# Predictions of a model fitted to DFT for real and hypothetical materials

compound, theory, remark, estimated Tauc-plot optical bandgap [eV]
amorphous Hf66Ca18B12Al4 oxide, ML-r²SCAN with HSE06's shift, a learned potential made the glass; this method failed a lab check, 5.6
amorphous Sb54Nb37Si9 oxide, ML-r²SCAN with HSE06's shift, a learned potential made the glass; this method failed a lab check, 3.9